Estimates for ideal, clean interfaces

surrogate r2SCAN+rVV10 gives a film of tetragonal InGaP2(100) [zincblende (110)] on tetragonal SnO2(110) a work of separation of 1.42 J/m².

surrogate r2SCAN+rVV10 gives Pm-3m NiAl(110) on Fm-3m InTe(100) a work of separation of 1.08 J/m².

surrogate r2SCAN+rVV10 gives a film of cubic Ir(110) on tetragonal BaSrTi2O6(110) [perovskite (100)] (remark: this method failed a lab check: work of separation) a work of separation of 2.07 J/m².

surrogate r2SCAN+rVV10 predicts that a TiAl(101) coating on Mo-terminated Mo3Si(001) (A15 structure) (remark: this method has passed no lab check, and failed one on pairs that react) has a work of separation of 3.65 J/m².